Estimates from a network trained on simulations for possibly hypothetical materials:

Ti6NbZn (P4/mmm, no. 123), (113) facet
functional: ML-r2SCAN
work function Φ: 3.85 eV

CaSiN2 (Pna21), Pb on Ca's site, in the growth that favours it most
functional: ML-r2SCAN with HSE06 band edges
remark: further charges may be stable
defect formation energy with EF halfway between the VBM and CBM: 0.89 eV

cobalt containing dissolved potassium at 550 kelvin
functional: ML-r2SCAN
ΔG_seg (bulk → GB): -1.88 eV

a-SiO2/a-HfO2 (oxide layer: 75% Ta + 25% Cs)
functional: ML-r2SCAN
remark: a learned potential made the glass; this method failed a lab check; the HfO2 is largely crystalline
ΔVth: -0.804 V